Estimates from a network trained on simulations for materials that may not exist.

Ag2Al6Si3 (R-3m) was studied in ML-DFT (r2SCAN), where its plasmonic quality −ε1/ε2 at 633 nm equals 0.6.
Mn8Rh6Th35Zn5 (Fmmm) was studied in ML-DFT (r2SCAN), where its plasmonic quality −ε1/ε2 at 633 nm equals 0.4.
Within ML-DFT (r2SCAN), ZnZr4 (I4/m) is found to have a plasmonic quality −ε1/ε2 at 633 nm of 0.2.
BCu5Pt6 (Immm) was studied in ML-DFT (r2SCAN), where its plasmonic quality −ε1/ε2 at 633 nm equals 0.4.
NPdZr3 (Cmcm) was studied in ML-DFT (r2SCAN), where its plasmonic quality −ε1/ε2 at 633 nm equals 0.1.
Rh2InCo (P21/m) was studied in ML-DFT (r2SCAN), where its plasmonic quality −ε1/ε2 at 633 nm equals 0.2.
Within ML-DFT (r2SCAN), GaPd14Rh (P4/mmm) is found to have a plasmonic quality −ε1/ε2 at 633 nm of 0.9.
W2Ga5 (P4/mbm) was studied in ML-DFT (r2SCAN), where its plasmonic quality −ε1/ε2 at 633 nm equals 0.1.